Machine-learned estimates follow: all values approximate what the named method would give, and none is a calculation or measurement. Some random noise has been added.

Result for the In(101)/VC(110) (rock salt structure) boundary decorated with 10.3 C atoms per square nanometre (remark: not checked against measurements), ML-estimated r2SCAN level, work of adhesion (energy per area to part the interface into relaxed surfaces, leaving the impurity where the energy is lower): 0.5 J/m2.
If you need the neutral complex binding energy for P on the As sublattice as a nearest neighbour of Fe occupying one Ga site in zinc-blende GaAs, ML-estimated HSE06 gives about 0.5 eV.
This section concerns a cluster of three As substituted next to a vacancy in Ge after capturing interstitial Cr, whose trap binding energy (last interstitial only, all species neutral, positive if trapped) in ML-estimated HSE06 is 2.7 eV.
For Ag at an interstitial site immediately neighbouring Cr on a host lattice site in Ge (Fd-3m), we find the ML-estimated HSE06 binding energy (drop in energy from two distant neutral defects to one neutral pair) to be 1.6 eV.
For reference, the ML-estimated HSE06 pair binding energy (neutral charge states, negative if unbound) for the 1NN complex of a single Al interstitial with Cd at a site normally held by Ge in germanium is 2.1 eV.
Result for a single Fe interstitial where NiSi2 (fluorite type) meets Si(110) (remark: an idealized interface), ML-estimated r2SCAN level, interface segregation energy (referenced to the dopant inside the semiconductor, negative if the best interface site attracts it): about -1.5 eV.
The ML-estimated r2SCAN+rVV10 relaxed work of separation (cost per unit area of detaching the film, with the impurity on the more favourable face) for the interface between Au(001) and TaB(101) (CrB structure) containing O at a dose of 7.6e14 cm^-2 (remark: this method has passed no lab check, and failed one on pairs that react) is about 0.89 J/m².
When the nearest-neighbour configuration of Mg substituting for Si and Mn at a site normally held by Si in SiGe, ordered as zinc blende (the real alloy is random) is treated with ML-estimated HSE06, the neutral-pair binding energy is 0.3 eV.
Property: separation energy per unit area (after relaxation, impurity kept on the side that minimizes the energy); system: the Cr(110)/YOF(0001) (rhombohedral oxyfluoride structure) interface after the addition of 12.1 atoms of Cl per square nanometre (remark: not checked against measurements); ML-estimated r2SCAN value: 0.0 J/m2.
Question: For a substitutional Sb atom placed at the AgZn-on-Si(111) interface (remark: an idealized interface), what is the dopant segregation energy (positive if the dopant prefers the semiconductor interior to every interface site) in ML-estimated r2SCAN? Answer: about -1.41 eV.
The ML-estimated HSE06 value of the binding energy (separated minus paired, all defects neutral) for the Zn_i defect in the first coordination shell of S substituting for N in wurtzite AlN is 0.1 eV.
For a layer of Pb(001) on a substrate of NiSi(111) (MnP structure) with O at 1.22 monolayer coverage sandwiched between them (remark: not checked against measurements), we find the ML-estimated r2SCAN relaxed work of separation (cost per unit area of detaching the film, with the impurity on the more favourable face) to be about 0.3 J/m2.
Within ML-estimated r2SCAN, the separation energy per unit area (after relaxation, impurity kept on the side that minimizes the energy) for Au(001) on NaCl(110) (rock salt structure) with 7.6 atoms/nm² of B where the two meet (remark: not checked against measurements) comes to 0.29 J/m².
For a single Ta adatom next to Bi at a site normally held by S in monolayer MoS2 (remark: all defects neutral), the defect-pair binding energy expected from ML-estimated HSE06 is -0.5 eV.
